Estimates from a network trained on simulations for possibly hypothetical materials (not simulated directly).

With ML-DFT (r2SCAN), we obtain for Cu<sub>8</sub>Zn<sub>2</sub>Se (space group Immm, No. 71) a resistivity times mean free path along best axis of 10 ×10⁻¹⁶ Ω m². With ML-DFT (r2SCAN), we obtain for NaNiZn<sub>11</sub> (space group C2/m, No. 12) a resistivity times mean free path along best axis of 10 ×10⁻¹⁶ Ω m². With ML-DFT (r2SCAN), we obtain for Sr<sub>4</sub>Bi<sub>2</sub>AsSe (space group P2/m, No. 10) a resistivity times mean free path along best axis of 22 ×10⁻¹⁶ Ω m². Calculations on WFe<sub>2</sub>Pt (space group I-4m2, No. 119) with ML-DFT (r2SCAN) yield a resistivity times mean free path along best axis of 11 ×10⁻¹⁶ Ω m².